Estimates for ideal, clean interfaces

Pm-3m TmAu (110) covered by Imm2 Cu2SnTe3 (010); surrogate r2SCAN+rVV10; work of separation (WoS) 1.5 J/m2
Re(0001) on Ta2C(01−12) (anti-CdI2 structure); surrogate r2SCAN+rVV10 (remark: this method has passed no lab check, and failed one on pairs that react); interfacial cleavage energy 4.4 J/m2
I-42m Cu2ZnSiTe4 (001) covered by P3_121 Te (10-10); surrogate r2SCAN+rVV10; work of separation (WoS) 0.4 J/m2
Pm-3m BaNbO3(110) on Im-3m Fe(110); surrogate r2SCAN+rVV10; work of separation (WoS) 2.1 J/m2
Pm-3m ErMg(110) on Ama2 Sr2SnS4(100); surrogate r2SCAN+rVV10 (remark: this method failed a lab check: work of separation); work of separation (WoS) 1.7 J/m2
P4/mmm MnIr (112) covered by Fm-3m Ir (100); surrogate r2SCAN+rVV10; work of separation (WoS) 5.2 J/m2
Fm-3m Th(100) on Immm RbO(013); surrogate r2SCAN+rVV10 (remark: this method failed a lab check: work of separation); work of separation (WoS) 0.5 J/m2
LiTaO3 (11−20)/Sr (001) interface; surrogate r2SCAN+rVV10 (remark: this method failed a lab check: a work of adhesion's change between two substrates); interfacial cleavage energy 1.3 J/m2
Na(110) on Sr-ended SrHfO3(010) (orthorhombic perovskite structure); surrogate r2SCAN+rVV10 (remark: this method failed a lab check: a work of adhesion's change between two substrates); interfacial cleavage energy 0.5 J/m2
P6_3/mmc ScTe (10-13) covered by P6/mmm ThNi2 (0001); surrogate r2SCAN+rVV10; work of separation (WoS) 2.9 J/m2
P-6m2 TaN(10-11) on P213 PdGa(110); surrogate r2SCAN+rVV10; work of separation (WoS) 3.3 J/m2
Pm-3n W(100) on Fm-3m ThO2(111); surrogate r2SCAN+rVV10 (remark: this method failed a lab check: work of separation); work of separation (WoS) 2 J/m2
Im-3m Cr(110) on Fm-3m Ag(110); surrogate r2SCAN+rVV10; work of separation (WoS) 2.9 J/m2
P6_3/mmc Hf (10-11) covered by I4_1/amd Mo2N (001); surrogate r2SCAN+rVV10; work of separation (WoS) 4.5 J/m2
I-42d ZnGeP2(100) on Pna21 ZnGeN2(010); surrogate r2SCAN+rVV10; work of separation (WoS) 2 J/m2
P-3m1 HfS2 (0001) covered by P6_3/mmc Re (10-10); surrogate r2SCAN+rVV10 (remark: this method failed a lab check: work of separation); work of separation (WoS) 1.5 J/m2
Pnma Ca2Ge (001) covered by P-3m1 Ag2F (01-11); surrogate r2SCAN+rVV10 (remark: this method failed a lab check: work of separation); work of separation (WoS) 2.5 J/m2
F-43m InAs (100) covered by Pnma Cr3C2 (001); surrogate r2SCAN+rVV10 (remark: this method failed a lab check: work of separation); work of separation (WoS) 2.8 J/m2
I-42m Cu2CdSnS4 (001) covered by Cmcm Sr2Ta2O7 (010); surrogate r2SCAN+rVV10; work of separation (WoS) 0.4 J/m2
I4/mmm Y2BiO2(101) on Pmn21 Te2SO7(110); surrogate r2SCAN+rVV10 (remark: this method failed a lab check: work of separation); work of separation (WoS) 1.1 J/m2
NiSi (011)/Fe (110) interface; surrogate r2SCAN+rVV10 (remark: this method has passed no lab check, and failed one on pairs that react); interfacial cleavage energy 3.9 J/m2
Pm-3m BaSnO3 (110) covered by I4/mmm Bi2O2Se (103); surrogate r2SCAN+rVV10; work of separation (WoS) 1 J/m2
Pmc2_1 ScAlN2 (010) [wurtzite (10-10)] covered by I4/mmm Ba2ZrS4 (001); surrogate r2SCAN+rVV10; work of separation (WoS) 1.6 J/m2
R-3m RbLuSe2 (10-14) covered by R-3m BaSiF6 (11-20); surrogate r2SCAN+rVV10; work of separation (WoS) 0.3 J/m2